Estimates, from a fitted model

For each compound: ML-estimated characteristic Debye temperature [kelvin]; ML-estimated modulus of rigidity [GPa]
NbYbSn₃, 220 40.8
BaMg2As2, 320 35.9
Tl₂Cu₃, 190 22.9
Nb₂Ga, 390 86
Li2ZrGeO5, 560 60
La₀.₉₉Ti₀.₀₁B₅.₈₆, 740 127
Bi2Zr (Cmcm), 210 36.7
Zn₀.₂₂Ni₀.₇₄Pd₀.₂₅Pt₀.₇₉, 300 74
Ta₂ZrN, 310 86
ErPbCl, 160 19.5
Y₃O, 310 41.2
LaPd0.8Rh0.2Sn5, 210 27.1
cubic NdAs₁₂Ru₄ (No. 204), 350 73
Yb2Te3, 170 20.3
Al₀.₇Fe₀.₅₁₄₈Co₀.₄₂₁₂Si₀.₃₆₄, 600 108
Al5H7Se, 380 19.0
Ho₂Ga₃, 300 51
CePZn₅, 310 49.1
hexagonal La₃ScAs₅ (No. 193), 270 42.3
CeNb₂Sb, 240 45.5
CaNi5As3, 350 56
BiGdLa, 170 26.7
InP₂W₅, 310 92
Sr2Ru0.9Ir0.1O4, 430 64